Estimated by a model fitted to DFT

{"formula": "zinc-blende indium phosphide", "sg": "#216", "case": "(Ni_{In}–Zr_{In}) defect complex", "xc": "ML-estimated HSE06", "pair binding energy for Fermi energy at the valence band edge (energy cost of separating the pair) [eV]": -0.05}
{"formula": "beta-Si3N4", "sg": "P63/m", "case": "Sn on Si's site next to Zr on Si's site", "xc": "ML-predicted HSE06", "pair binding energy for neutral defects (energy cost of separating the pair) [eV]": -0.09}
{"formula": "zinc-blende CdTe", "sg": "F-43m", "case": "F on Te's site next to W on Cd's site", "xc": "ML-HSE06", "pair binding energy for Fermi energy at the conduction band edge (energy cost of separating the pair) [eV]": 0.62}
{"formula": "diamond cubic silicon", "sg": "#227", "case": "substitutional Ge neighboring substitutional vanadium", "xc": "ML-predicted HSE06", "pair binding energy for Ge_{Si}^{0} + vanadium_{Si}^{0} -> (Ge_{Si}–vanadium_{Si})^{0} (energy cost of separating the pair) [eV]": 0.1}
{"formula": "h-boron nitride", "sg": "#194", "case": "(Ga_{B}–O_{N}) defect complex", "xc": "ML-HSE06", "pair binding energy for Ga_{B}^{-} + O_{N}^{0} -> (Ga_{B}–O_{N})^{-} (energy cost of separating the pair) [eV]": 3.86}
{"formula": "o-hafnium oxide", "sg": "#29", "case": "(W_{Hf}–H_{i}) defect complex", "xc": "surrogate HSE06", "pair binding energy for Fermi energy at mid-gap (energy cost of separating the pair) [eV]": 0.01}
{"formula": "ZrSiO4", "sg": "I41/amd", "case": "Sn on Zr's site next to interstitial H", "xc": "ML-estimated HSE06", "pair binding energy for Sn_{Zr}^{2-} + H_{i}^{-} -> (Sn_{Zr}–H_{i})^{3-} (energy cost of separating the pair) [eV]": -0.27}
{"formula": "2H-tungsten diselenide", "case": "(Mg_{W}–Vac_{Se}) defect complex", "xc": "ML-estimated HSE06", "pair binding energy for Mg_{W}^{3-} + Vac_{Se}^{0} -> (Mg_{W}–Vac_{Se})^{3-} (energy cost of separating the pair) [eV]": 0.62}
{"formula": "zinc-blende SiGe", "sg": "#216", "case": "(Be_{Si}–Pd_{Ge}) defect complex, an ordered alloy", "xc": "estimated HSE06", "pair binding energy for neutral defects (energy cost of separating the pair) [eV]": 1.26}
{"formula": "bixbyite indium oxide", "case": "(Mg_{In}–S_{O}) defect complex", "xc": "estimated HSE06", "pair binding energy for Mg_{In}^{-} + S_{O}^{0} -> (Mg_{In}–S_{O})^{-} (energy cost of separating the pair) [eV]": 0.23}
{"formula": "zinc-blende gallium arsenide", "case": "(Be_{Ga}–In_{Ga}) defect complex", "xc": "ML-predicted HSE06", "pair binding energy for Be_{Ga}^{-} + In_{Ga}^{0} -> (Be_{Ga}–In_{Ga})^{-} (energy cost of separating the pair) [eV]": 0.02}
{"formula": "4H-silicon carbide", "case": "(Bi_{Si}–Si_{C}) defect complex", "xc": "estimated HSE06", "pair binding energy for Bi_{Si}^{+} + Si_{C}^{+} -> (Bi_{Si}–Si_{C})^{2+} (energy cost of separating the pair) [eV]": -0.06}